Estimates for ideal, clean interfaces

| formula | theory | remark | ideal work of separation (W$_{sep}$) [J/m2] |
|---|---|---|---|
| hexagonal NbSi$_{2}$(10-10) deposited on tetragonal MnIr(110) | surrogate r2SCAN+rVV10 | - | 3.92 |
| tetragonal Hf$_{2}$Si(001) deposited on cubic CdF$_{2}$(111) | surrogate r2SCAN+rVV10 | this method failed a lab check: work of separation | 2.7 |